Neural-network predictions for known or invented materials (not first-principles results):

Y₄Cu₃In in P6̄m2, hexagonal | ML-r2SCAN meta-GGA | cohesive energy: 4.1 eV/atom
cubic NiAl (110) on top of orthorhombic YAlO₃ (001), coincidence cell 3 | ML-r2SCAN+rVV10 | shortest distance across: 1.8 Å